Estimated by a model fitted to DFT

Calculations on the +2 state of Si interstitial in hexagonal La2O3 with surrogate r2SCAN yield a rate-limiting migration barrier of 1.58 eV.
Calculations on migration of interstitial tin in SiC (space group F-43m) (3C, charge 0) with ML-r2SCAN yield a long-range migration barrier of 1.8 eV.